# Machine-learning estimates

According to ML-r2SCAN meta-GGA, CoPd6Zn (P4/mmm) has a shear modulus of 51 GPa. At the ML-r2SCAN meta-GGA level, Ca3Y3Ta2B14 (Cm) shows a shear modulus of 127 GPa.